Estimates, from a fitted model

For each compound: ML-estimated Debye temperature Θ_D [kelvin]; ML-estimated Young modulus [GPa]; ML-estimated formation enthalpy [eV per atom]; ML-estimated bulk modulus K [GPa]
VSeTe = 190 41.9 -0.58 40.8
Si2Y3 = 370 132 -0.85 77
Ta5P1.12B1.88 = 430 401 -0.77 267
YbCoCu4 = 290 122 -0.14 119
ytterbium phosphide YbP2 = 320 120 -1.07 82
osmium niobium cobalt antimonide Os0.064Nb0.736CoSb = 360 182 -0.33 144
strontium sulfide Sr12S = 140 14.6 -0.34 13.2
KSr3Cd6HgAs7 = 220 65 -0.64 47.8
Sn0.64In0.36Te = 190 52 -0.33 37.0
PrSSb = 270 94 -1.67 72
La3Sb24Rh2Ru8 = 270 139 -0.44 100
CsGeAsO = 180 32.2 -1.05 24.0
GdBr3O9 [P21/c] = 260 46.5 -0.69 38.9
Na0.64Ca0.36Cu3Ru4O12 = 530 210 -1.19 226
SiAl2Mo3 = 420 261 -0.36 205
potassium nickel vanadium oxide K2NiV2O7 = 350 55 -2.24 45.4